# Predictions of a model fitted to DFT for real and hypothetical materials

ML-HSE06 run on AgAl₃As₂S₂ (P4̄m2), S vacancy (remark: further charges may be stable) finished: charge-state transition level (0/−1) referenced to the VBM = 1.45 eV
ML-r2SCAN+rVV10 with HSE06 band edges run on Fe(110) on In2O3(110) (bixbyite structure) finished: n-type Schottky barrier height = -0.45 eV
ML-r2SCAN with HSE06's shift run on non-crystalline Ti₂₅.₉B₁₂.₂O₄₅.₈N₁₆.₁ (remark: a learned potential made the glass; this method failed a lab check) finished: estimated Tauc gap = 3.34 eV
ML-r2SCAN with HSE06 band edges run on Ca₅Ag₃/Si (001) interface (remark: this method failed a lab check) finished: n-type Schottky barrier height = 0.19 eV
ML-r2SCAN+rVV10 with HSE06 band edges run on cubic CdS (110)/Ba₂Bi₂O₅ (100) interface finished: ΔEv (CdS relative to Ba₂Bi₂O₅) = 0.04 eV
ML-r2SCAN+rVV10 with HSE06 band edges run on Mg₂NF (101)/RbTmS₂ (0001) interface (remark: 4f levels left out) finished: ΔEv (Mg₂NF relative to RbTmS₂) = -2.11 eV
ML-r2SCAN+rVV10 with HSE06 band edges run on BaSe₃ (001)/RuS₂ (100) interface finished: ΔEv (BaSe₃ relative to RuS₂) = 0.04 eV
ML-r2SCAN run on non-crystalline zinc-boron-selenium (6 at.% Zn, 49 at.% B and 45 at.% Se) (remark: a learned potential made the glass) finished: static dielectric constant ε0 = 9.6